| compound | space group | case | method | remark | result |
|---|---|---|---|---|---|
| orthorhombic intermetallic Mg4Ca3 | Immm, No. 71 | - | ML-r2SCAN | - | interband ε2 (5 eV) 1.8 |
| cubic MgCd3O4 (magnesium cadmium oxide) | P-43m, No. 215 | point defect In_Cd, growth conditions most conducive to defect formation | ML-r²SCAN with HSE06 band edges | further charges may be stable | formation energy with Fermi level at valence band top (charge +1) -2.3 eV |
| hexagonal B8Hf4Nb2S2Ti3 | P63/mmc, No. 194 | - | ML-r2SCAN | - | lowest plasma frequency 1.9 eV |
| hexagonal AsS6Ta3 | P6322, No. 182 | - | ML-r2SCAN | - | Young's modulus 113 GPa |
| tetragonal As3Ba2Fe8GaP2 | I4mm, No. 107 | - | ML-r2SCAN | - | elastic constant (C66) 44 GPa |
| NbPd5Ga | P4/mmm | - | ML-r2SCAN | - | mean interband ε2 from 800 to 2500 nm 24 |
| triclinic Sc4Ga4O11 (scandium gallium oxide) | P1, No. 1 | temperature: 300 K | ML-r2SCAN | - | isochoric heat capacity 2.8 MJ/(m³ K) |
| CaMgSc2S6 | P-3m1 | - | ML-r²SCAN+rVV10 | - | width of hyperbolic range 0.01 eV |